Values estimated by a neural network for real and hypothetical materials

We ran ML-DFT-r2SCAN on Sc5Ga2B8 (P4/mbm) and found that its absorption of a small sphere in water (400 to 700 nm) is 15.7 μm²/μm³.